Within ML-r2SCAN+rVV10 with HSE06 band edges, N replacing S in bismuth sulfide Bi2S3 (Pnma) (in the growth environment that most promotes this defect) (remark: further charges may be stable) is found to have a midgap formation energy of 2.78 eV.
Sc24ZnIn6Co (Pmma) was studied in ML-r²SCAN, where its bulk modulus K equals 66 GPa.